# Predictions of a model fitted to DFT for materials that may not exist

We ran ML-r2SCAN meta-GGA on LaCoGe in P4/nmm and found that its intraband plasma frequency is 1.93 eV.

We ran ML-r2SCAN meta-GGA on Ti5Ni8Ga3 in Pm-3m and found that its intraband plasma frequency is 3.31 eV.

When Rh4Ga2P in P4/mmm is calculated with ML-r2SCAN meta-GGA, the r2SCAN plasma frequency is 4.61 eV.

We ran ML-r2SCAN meta-GGA on RuNi2 in C2/c and found that its intraband plasma frequency is 4.31 eV.

We ran ML-r2SCAN meta-GGA on FeCo2Ni3 in P21/m and found that its intraband plasma frequency is 6.08 eV.

When Ni15CuSn4 in P4/mmm is calculated with ML-r2SCAN meta-GGA, the intraband plasma frequency is 2.21 eV.

When Zr3Mn8Zn in Cm is calculated with ML-r2SCAN meta-GGA, the intraband plasma frequency is 1.38 eV.

When Pd8PtAg2 in Immm is calculated with ML-r2SCAN meta-GGA, the intraband plasma frequency is 4.23 eV.

We ran ML-r2SCAN meta-GGA on Sc4HfRu in P4/mmm and found that its intraband plasma frequency is 2.62 eV.

We ran ML-r2SCAN meta-GGA on Sr3Ni4As4 in Immm and found that its intraband plasma frequency is 3.08 eV.

We ran ML-r2SCAN meta-GGA on ScZn2Ta2 in P4/nmm and found that its intraband plasma frequency is 4.10 eV.

When ZrPtCuGe in F-43m is calculated with ML-r2SCAN meta-GGA, the intraband plasma frequency is 4.81 eV.